A fitted model's guesses for materials that may not exist

We ran ML-r2SCAN on Cu$_{3}$MoTi$_{4}$ in P4/mmm and found that its formation energy per atom including spin-orbit coupling is -0.07 eV atom⁻¹.
When Fe$_{10}$BaSi$_{2}$ in Immm is calculated with ML-r2SCAN, the spin polarization of the current is 68 %.
When TaBC in P6$_{3}$/mmc is calculated with ML-r²SCAN+rVV10, the crystallographic density D$_{x}$ is 11.9 g/cm³.
When Ge$_{1-x}$Sn$_{x}$ (x = 0.125)/In$_{0.3125}$Ga$_{0.6875}$As$_{0.3125}$P$_{0.6875}$, strained to Ge$_{0.875}$Sn$_{0.125}$ (001) is calculated with ML-HSE06 + spin-orbit coupling, the estimated energy gap of In$_{0.3125}$Ga$_{0.6875}$As$_{0.3125}$P$_{0.6875}$ is 1.21 eV.
We ran ML-optB86b-vdW on Sr4SnGeAs4Se12 in P2/c and found that its average volume per atom is 27.4 A^3/atom.
We ran ML-r2SCAN on MgBO$_{2}$F in Cmc2$_{1}$ and found that its incompressibility K is 87 GPa.
We ran ML-HSE06 + spin-orbit coupling on Al$_{0.4375}$Ga$_{0.5625}$As$_{0.6875}$P$_{0.3125}$/ZnSe, strained to GaP (001) and found that its estimated energy gap of ZnSe is 2.27 eV.
We ran ML-r2SCAN on AlSr$_{2}$Si in P2$_{1}$/m and found that its square root of the mean-square Fermi velocity is 3.09 ×10⁵ m/s.
We ran ML-r2SCAN on ZrTa(VO4)3 in R3c and found that its polaron binding energy E$_{pol}$ (electron) is 258 meV.
We ran ML-r²SCAN with HSE06's shift on non-crystalline Hf–Zn–O–N (32.8 at.% Hf, 10.9 at.% Zn, 15.8 at.% O and 40.5 at.% N) (remark: a learned potential made the glass; this method failed a lab check) and found that its n(633 nm) is 2.569.
When Ca$_{3}$La$_{13}$In$_{12}$Ge$_{3}$Pd in P31m is calculated with ML-r2SCAN, the incompressibility K is 47 GPa.
We ran ML-r2SCAN on Nb2ReB2 in P4/mnc and found that its reflectance (λ = 650 nm) is 54.5 %.